- ScAl5C6N14 (P1): ML-HSE εs 10.3